Estimates from a network trained on simulations for materials that may not exist (not first-principles results):

compound & symmetry & case & functional & remark & result \\
\hline
BaPTe$_3$ & P2$_1$/c, No. 14 & - & ML-r²SCAN & - & static dielectric constant 12.5 \\
amorphous GeTeSe (atomic ratio Ge:Te:Se = 10:19:71) & - & - & ML-r²SCAN+rVV10 & a learned potential made the glass & formation energy 0.01 eV/atom \\
C36H26S4 & P-1 & - & ML-r²SCAN & - & electronic permittivity by r2SCAN 3.95 \\
Ag$_2$TlTiI$_2$Br$_6$ & P31m, No. 157 & - & ML-r²SCAN+rVV10 & - & formation energy -0.75 eV/atom \\
gallium antimonide (GaSb$_5$) & P3m1, No. 156 & gallium vacancy migration, path: the easiest & ML-r²SCAN+rVV10 on a learned potential's paths & - & migration barrier 1.31 eV \\
amorphous As21Sb50S29 & - & - & ML-r²SCAN+D3 & a learned potential made the glass & formation energy -0.03 eV/atom \\
yttrium manganese carbide (Y2MnC2) & I4/mmm, no. 139 & (001)-oriented surface & ML-PBEsol & - & work function 2.95 eV \\
HgTl$_6$I$_2$Br$_6$ & Fm-3m, No. 225 & - & ML-r²SCAN+rVV10 & - & estimated band gap 1.79 eV \\